Learned estimates of DFT results

Cu3Si4NiN7 [P-1] | ML-DFT (r2SCAN) | predicted minimum direct energy gap: 0.80 eV
DyY2O4Br [P4/mmm] | ML-DFT (r2SCAN) | refraction index: 1.96
Sr18Li3Co12Os3O38 [P21/m] | ML-DFT (r2SCAN) | vibrational Helmholtz free energy at 100 K: 50.9 meV atom⁻¹
Cmc21 K2Se3(110) on P63/mmc WSe2(0001), fit 2 | ML-r2SCAN+rVV10 with HSE06 band edges | ΔE_c (K2Se3 relative to WSe2): 0.20 eV
InBiAs2 [P-4m2] | ML-r2SCAN+rVV10 | universal anisotropy index A^U: 1.35
HoYO [Pnma] | ML-DFT (r2SCAN) | dip position in the reflection spectrum: 493 nm
NdAl2Ge2 [P-3m1] | ML-DFT (r2SCAN) (remark: 4f moments left out) | net magnetization: 0.000 μB per atom
Sr4MnCl10 [P21] | ML-r2SCAN+U and HSE06 | vibrational part of the static dielectric constant: 5.4
Ra2Bi2O2S3 [C2/m] | ML-r2SCAN+rVV10 | bandgap pressure coefficient α_P: -24 meV/GPa
NaSc4Ti2Al9O23 [Pm] | ML-DFT (r2SCAN) | polaron mass for holes: 9.8 m0
C3H7NaN8O4 [P-1] | ML-r2SCAN+rVV10 | electron DOS effective mass: 11.5 m0
RaCo2(AsO4)2 [P-1] | ML-r2SCAN+U | m_h* (DOS): 11.1 m0
rubidium magnesium fluoride [Pm-3m] | ML-DFT (r2SCAN) | electron Fröhlich coupling constant: 3.41
LaBiTe3 [R3m] | ML-r2SCAN+rVV10 | highest phonon frequency ω_max: 162 1/cm
Mg3Sc14ZnNi3 [P6/mmm] | ML-DFT (r2SCAN) | stiffness coefficient c44: 26.6 GPa
Fe6Zr5Pt [P2/m] | ML-DFT (r2SCAN) | Fermi-level DOS including spin-orbit effects: 0.71 per eV per atom